Properties predicted by machine learning for known or invented materials.

When monolayer WSe$_{2}$/Pt(100) is calculated with ML-r2SCAN+rVV10 with HSE06 band edges (remark: this method failed a lab check), the barrier height Φ$_{Bn}$ is 1.10 eV.